| compound | symmetry | case | functional | remark | result |
|---|---|---|---|---|---|
| GaAs0.125Sb0.875/In0.25Ga0.75Sb on GaAs(001) | - | - | ML-HSE06+SOC | this method failed a lab check | valence band offset (GaAs$_{0.125}$Sb$_{0.875}$ relative to In$_{0.25}$Ga$_{0.75}$Sb) -0.21 eV |
| Ag2HgSiTe4 | I-4 | (121) surface | ML-r2SCAN+rVV10 | - | surface energy 0.40 J m-2 |
| Sr$_{15}$In$_{16}$SnO$_{40}$ | P1 | - | ML-DFT (r2SCAN) | - | effective mass of electrons 0.44 mₑ |
| LaCoRhAs$_{2}$ | P4/nmm | neutral vacant La site (Va$_\text{La}$), La-rich conditions | ML-DFT (r2SCAN) | - | energy of formation 4.65 eV |
| NaBa$_{3}$SrSiS$_{4}$ | I-4 | - | ML-hybrid DFT (HSE06) | - | predicted electronic band gap 2.04 eV |
| K2CuVTe4 | Fddd | neutral Cu vacancy, Cu-rich | ML-r2SCAN+rVV10 | - | energy of formation 1.04 eV |
| Sr8NdAs2Br13 | Immm | - | ML-r2SCAN+rVV10 | - | formation energy per atom -2.25 eV atom⁻¹ |
| CrVBO₅ | C2/c | - | ML-DFT (r2SCAN) | - | elastic shear modulus 126 GPa |